{"compound": "Zn₃As₂S₈", "space_group": "No. 164", "method": "ML-r²SCAN shifted to the HSE06 gap", "Abbe number": 11.7}
{"compound": "Pr₃As₅O₁₂", "space_group": "No. 217", "method": "ML-r²SCAN shifted to the HSE06 gap", "Abbe number": 28.9}